These calculated values have been blurred a little, so none is exact.

For La on Ca's site next to Y on Ca's site in CaF2 (Fm-3m), approximate HSE gives the double donor level (2+/+) above E_v as 7.2 eV.
At the approximate PBE0 level, the transition level (+/2-) above E_v for a vacancy of O next to a vacancy of Si in HfSiO4 (I41/amd) (remark: the host may rearrange around v_O–v_Si(+1); v_O–v_Si can rearrange into a lower defect) is 2.7 eV.
For the C_N–V_Al pair in AlN (remark: C_N–v_Al(+5) can rearrange into a lower defect; C_N–v_Al(+5) may not be converged; C_N–v_Al(+4) can rearrange into a lower defect; C_N–v_Al(+4) may not be converged; C_N–v_Al can rearrange into a lower defect), the transition level (5+/4+) above E_v expected from approximate PBE0 is 0.66 eV.
The triple acceptor level (2-/3-) above E_v for Nb on Hf's site next to interstitial O in monoclinic HfO2 (P21/c) (remark: the host may rearrange around Nb_Hf–O_i(-3)), according to approximate r²SCAN, is about 3.49 eV.
Property: double donor level (2+/+) above E_v; system: S_C in 4H-SiC (P63mc); approximate HSE value: 2.70 eV.
Question: For Zn on Si's site next to interstitial Li in diamond cubic Si (Fd-3m) (remark: at or just beyond a band edge in HSE06), what is the donor level (+/0) above E_v in approximate HSE? Answer: about -0.39 eV.
System: the Al_La–Hf_La pair in hexagonal La2O3 (remark: the host may rearrange around Al_La–Hf_La(+2)); functional: approximate PBE0; double donor level (2+/+) above E_v: 1.1 eV.
Entry for Sr on Hf's site in monoclinic HfO2 (P21/c) (remark: the host may rearrange around Sr_Hf(+2); the host may rearrange around Sr_Hf(+1)): approximate PBE0 double donor level (2+/+) above E_v = about 0.54 eV.
According to approximate r²SCAN, the donor level (+/0) above E_v for the Re_W–V_W pair in 2H-WSe2 (remark: at or just beyond a band edge in HSE06) equals about -0.26 eV.
Our approximate r²SCAN estimate of the acceptor level (0/-) above E_v for interstitial F in monoclinic HfO2 (P21/c) (remark: the host may rearrange around F_i(0); F_i can rearrange into a lower defect) is 0.61 eV.
Modelling the Y_Al–Zr_Al pair in AlN with approximate HSE, one finds that the acceptor level (0/-) above E_v is 4.9 eV.
For a vacancy of Mg next to a vacancy of O in MgO (Fm-3m), the approximate PBE0 donor level (+/0) above E_v is about 0.84 eV.
